Surrogate-model predictions

Task: estimate the ML-HSE06 result for the 1NN complex of Na on the La sublattice with Ge occupying one La site in hexagonal La2O3.
Answer: binding energy (positive if they attract) (Ge_La(+1) + Na_La(0) → Ge_La–Na_La(+1)) 0.61 eV

Q: What does estimated HSE06 give for Cu migration by the interstitial mechanism in SiO2 (P3221) (α-quartz, charge 0)?
A: The migration barrier is 0.13 eV.

Task: estimate the estimated HSE06 result for a single Co interstitial as a nearest neighbour of the Co_i defect in silicon (remark: shallow levels aren't counted).
Answer: +1/0 level relative to the VBM 0.77 eV

Q: What does ML-HSE06 give for As on O's site next to F on O's site in HfO2 (Pca21)?
A: The complex binding energy, As_O(+1) + F_O(+1) → As_O–F_O(+2) is 0.17 eV.

Task: estimate the ML-estimated HSE06 result for Cd at a site normally held by Zr as a nearest neighbour of the Ta_Zr substitutional defect in monoclinic ZrO2.
Answer: binding energy with pair and constituents neutral 3.79 eV

Q: What does surrogate HSE06 give for O in place of one Si atom next to interstitial Li in 4H-SiC (P63mc) (remark: shallow levels aren't counted)?
A: The transition level for +2/+1 relative to the VBM is 0.48 eV.

Task: estimate the surrogate HSE06 result for Be on Al's site next to Sc on Al's site in wurtzite AlN (P63mc).
Answer: binding energy (positive if they attract) (Be_Al(0) + Sc_Al(0) → Be_Al–Sc_Al(0)) 0.12 eV

Q: What does estimated HSE06 give for N substituting for O in the first coordination shell of a single Sc atom replacing Al in alpha-Al2O3 (remark: shallow levels aren't counted)?
A: The +1/0 level, VBM-referenced is 1.56 eV.

Q: What does estimated HSE06 give for an extra N atom between lattice sites in the first coordination shell of the Re-on-Ga substitution in wurtzite GaN?
A: The binding energy (Fermi level at mid-gap) is 1.41 eV.

Task: estimate the ML-predicted HSE06 result for Y occupying one Ga site in the first coordination shell of substitutional As on the Ga site in zinc-blende GaAs (remark: shallow levels aren't counted).
Answer: +2/+1 charge-state transition energy above the VBM 0.48 eV

Task: estimate the estimated HSE06 result for Br on O's site next to Mg on In's site in bixbyite In2O3 (Ia-3) (remark: shallow levels aren't counted).
Answer: transition level above valence band (+3/+2) 0.36 eV